Surrogate-model predictions

ML-predicted hybrid DFT (HSE06) run on α-quartz SiO2 [P3221], C on O's site next to Na on Si's site finished: association energy (isolated defects minus complex) for C_O⁰ + Na_Si⁻¹ ⇌ (C_O–Na_Si)⁻¹ = 5.03 eV
ML-hybrid DFT (HSE06) run on HfO2 [Pca21], P on Hf's site next to Sc on Hf's site (remark: shallow levels aren't counted) finished: transition level (0/-2) above Ev = 4.35 eV
ML-estimated hybrid DFT (HSE06) run on tetragonal OSn [P4/nmm, tetragonal], C–vacancy pair moving on the O sublattice, q = -2 finished: migration barrier = 2.12 eV
ML-estimated hybrid DFT (HSE06) run on diamond cubic Si [Fd-3m], interstitial Mn next to interstitial O finished: association energy (isolated defects minus complex) for Mn_i⁺¹ + O_i⁰ ⇌ (Mn_i–O_i)⁺¹ = 0.83 eV
ML-predicted hybrid DFT (HSE06) run on diamond (C), Bi_C-Ti_C pair finished: association energy (isolated defects minus complex) for Bi_C⁰ + Ti_C⁰ ⇌ (Bi_C–Ti_C)⁰ = 1.29 eV
surrogate hybrid DFT (HSE06) run on In2O3 [Ia-3], Ge migration by the interstitial mechanism, bixbyite, charge +2 finished: migration barrier = 1.23 eV
ML-estimated hybrid DFT (HSE06) run on AlN, Y_Al-Cr_i pair (remark: shallow levels aren't counted) finished: donor level (+1/0) below Ec = 1.83 eV
estimated hybrid DFT (HSE06) run on GaN, F_N-Sn_Ga pair finished: association energy (isolated defects minus complex) for n-type limit, EF = Ec = 1.11 eV
ML-predicted DFT (r2SCAN) run on zinc blende AsB [F-43m, cubic], interstitial H (H_i) diffusion, q = -1 finished: migration barrier = 1.13 eV
ML-predicted hybrid DFT (HSE06) run on θ-Al2O3 [C2/m], Cd on Al's site next to Cu on Al's site finished: association energy (isolated defects minus complex) for Cd_Al⁻¹ + Cu_Al⁻¹ ⇌ (Cd_Al–Cu_Al)⁻² = -0.28 eV
estimated hybrid DFT (HSE06) run on SeZn, interstitial Cr (Cr_i) diffusion, q = +3 finished: migration barrier = 1.12 eV
ML-predicted hybrid DFT (HSE06) run on OZn, Re_Zn-Cu_i pair (remark: shallow levels aren't counted) finished: double donor level (+2/+1) above Ev = 2.33 eV
estimated hybrid DFT (HSE06) run on TeZn, Mg_Zn-Na_i pair finished: association energy (isolated defects minus complex) for Mg_Zn⁰ + Na_i⁺¹ ⇌ (Mg_Zn–Na_i)⁺¹ = 0.08 eV
estimated hybrid DFT (HSE06) run on MgO, Ca_Mg-F_O pair finished: association energy (isolated defects minus complex) for p-type limit, EF = Ev = 0.03 eV
surrogate hybrid DFT (HSE06) run on 4H-CSi, In_Si-O_C pair finished: association energy (isolated defects minus complex) for In_Si⁻¹ + O_C⁺² ⇌ (In_Si–O_C)⁺¹ = 2.05 eV
ML-estimated hybrid DFT (HSE06) run on sinoite (N2OSi2), Te_N-Y_Si pair finished: association energy (isolated defects minus complex) for Te_N⁺¹ + Y_Si⁻¹ ⇌ (Te_N–Y_Si)⁰ = 1.43 eV
estimated hybrid DFT (HSE06) run on bixbyite O3Sc2, Ca_Sc-Cu_Sc pair finished: association energy (isolated defects minus complex) for Ca_Sc⁻¹ + Cu_Sc⁻¹ ⇌ (Ca_Sc–Cu_Sc)⁻² = 0.02 eV
ML-predicted hybrid DFT (HSE06) run on HfO4Zr [Pc, monoclinic], In_Zr-P_Hf pair, alloy with ordered site occupancy (remark: shallow levels aren't counted) finished: transition level (-4/-5) above Ev = 5.58 eV
ML-predicted hybrid DFT (HSE06) run on monoclinic Ga2O3, Cr_i-Ga_i pair (remark: shallow levels aren't counted) finished: transition level (+5/+4) above Ev = 2.21 eV
ML-estimated hybrid DFT (HSE06) run on cubic O3Y2 [Ia-3, cubic], Ni_i-O_i pair finished: association energy (isolated defects minus complex) for Ni_i⁺² + O_i⁻² ⇌ (Ni_i–O_i)⁰ = 1.67 eV
surrogate hybrid DFT (HSE06) run on A-La2O3, Si_La-Zn_La pair (remark: shallow levels aren't counted) finished: donor level (+1/0) above Ev = 0.86 eV
ML-predicted hybrid DFT (HSE06) run on rutile O2Ti, Be_Ti-Be_Ti pair finished: association energy (isolated defects minus complex) for Be_Ti⁰ + Be_Ti⁺¹ ⇌ (Be_Ti–Be_Ti)⁺¹ = 0.94 eV
surrogate DFT (r2SCAN) run on rutile GeO2 [P4_2/mnm, tetragonal], W–vacancy pair moving on the Ge sublattice, q = -2 finished: migration barrier = 3.38 eV
ML-predicted hybrid DFT (HSE06) run on β-N4Si3, Nb_Si-Zn_Si pair finished: association energy (isolated defects minus complex) for p-type limit, EF = Ev = 0.52 eV